Estimated by a model fitted to DFT

At the ML-estimated r²SCAN+rVV10 level, a CuAl(10-1)/Cu2ZnGeS4(110) stack (remark: this method failed a lab check: work of separation) shows an ideal work of separation (W_sep) of 1.2 J m-2.
At the ML-estimated r²SCAN+rVV10 level, Cd(0001)/Co2Si-structured Ni2Si(101) (remark: this method has passed no lab check, and failed one on pairs that react) shows a separation work of 2 J m-2.
According to ML-estimated r²SCAN+rVV10, a PtTe2(0001)/Ag2BaGeS4(100) stack (remark: this method failed a lab check: work of separation) has an ideal work of separation (W_sep) of 0.3 J m-2.
At the ML-estimated r²SCAN+rVV10 level, a MgTa2O6(100)/PbS(100) stack shows an ideal work of separation (W_sep) of 0.4 J m-2.